Machine-learning estimates, not calculations

estimated r2SCAN+rVV10 gives Rb3AuO(110) covered by Ge(110) an ideal work of separation of 0.66 J/m².

estimated r2SCAN+rVV10 predicts that SrAgP(10-10) covered by Mo2N(100) (remark: this method failed a lab check: work of separation) has an ideal work of separation of 1.55 J/m².

estimated r2SCAN+rVV10 gives Na4OI2(001) covered by Ba2ZrS4(001) an ideal work of separation of 0.22 J/m².

estimated r2SCAN+rVV10 gives Pb2ZrTiO6(100) [perovskite (110)] covered by CuAlTe2(110) an ideal work of separation of 0.89 J/m².

estimated r2SCAN+rVV10 predicts that SrAs(10-10) covered by Zr5Al3C(10-11) (remark: this method failed a lab check: work of separation) has an ideal work of separation of 2.1 J/m².

estimated r2SCAN+rVV10 gives C2/m NbSb2(20-1) on Pnma GdAlO3(001) (remark: this method failed a lab check: work of separation) an ideal work of separation of 0.46 J/m².

estimated r2SCAN+rVV10 gives SrN2O6(111) covered by Cs2GeF6(111) an ideal work of separation of 0.18 J/m².

estimated r2SCAN+rVV10 predicts that CaCd2Sb2(0001) covered by NaHoS2(10-14) has an ideal work of separation of 0.62 J/m².

estimated r2SCAN+rVV10 predicts that NaCl(100) covered by LiPd(10-10) (remark: this method failed a lab check: work of separation) has an ideal work of separation of 0.54 J/m².

estimated r2SCAN+rVV10 predicts that Cd(0001) on NbN(110) (rock salt structure) (remark: this method has passed no lab check, and failed one on pairs that react) has an ideal work of separation of 1.86 J/m².

estimated r2SCAN+rVV10 predicts that P63/mmc Hf3Al3C5(0001) on P63mc MoN(11-20) has an ideal work of separation of 3.56 J/m².

estimated r2SCAN+rVV10 predicts that LaCuOS(001) covered by TiAl3(001) (remark: this method failed a lab check: work of separation) has an ideal work of separation of 2.96 J/m².

estimated r2SCAN+rVV10 gives cubic GeTe(111) covered by Be(0001) (remark: this method failed a lab check: work of separation) an ideal work of separation of 0.81 J/m².

estimated r2SCAN+rVV10 gives Ni3C(01-12) covered by Hf3AlN(010) an ideal work of separation of 5.5 J/m².

estimated r2SCAN+rVV10 gives Be(10-10) covered by Cu2SnTe3(121) an ideal work of separation of 1.04 J/m².

estimated r2SCAN+rVV10 predicts that orthorhombic CsPbBr3(010) covered by RuP2(101) has an ideal work of separation of 0.61 J/m².

estimated r2SCAN+rVV10 predicts that TbN(100) covered by Au(111) (remark: this method failed a lab check: work of separation) has an ideal work of separation of 1.61 J/m².

estimated r2SCAN+rVV10 gives V3B4(001) covered by Co2MnGe(100) an ideal work of separation of 5.19 J/m².

estimated r2SCAN+rVV10 predicts that SrHfO3(010) covered by Co2AlSi2(01-11) (remark: this method failed a lab check: work of separation) has an ideal work of separation of 1.46 J/m².

estimated r2SCAN+rVV10 predicts that Ca2Ta2O7(110) covered by BeSe(110) has an ideal work of separation of 0.99 J/m².

estimated r2SCAN+rVV10 gives F-43m GaP(100) on Pnma NaMgF3(010) an ideal work of separation of 0.79 J/m².

estimated r2SCAN+rVV10 gives Ru2Si(010) covered by YZn(100) an ideal work of separation of 3.57 J/m².

estimated r2SCAN+rVV10 gives P4/mmm CoPt(100) on Pnma PtSi(100) an ideal work of separation of 3.92 J/m².

estimated r2SCAN+rVV10 predicts that Pnnm Pd2B(010) on Pnma Ca2Si(100) (remark: this method failed a lab check: work of separation) has an ideal work of separation of 2.25 J/m².